Surrogate-model predictions

When a complex of hydrogen in an interstitial position and a tantalum-for-gallium substitution in monoclinic Ga<sub>2</sub>O<sub>3</sub> is calculated with ML-predicted HSE06, the binding energy (positive if they attract) (Ta_Ga(+1) + H_i(+1) → Ta_Ga–H_i(+2)) is -0.37 eV.